- R3̄m SrCN₂(011̄2) covered by P6₃/mmc Ti₂AlC(0001): ML-r2SCAN+rVV10 (remark: this method failed a lab check) W_sep 1.57 J/m^2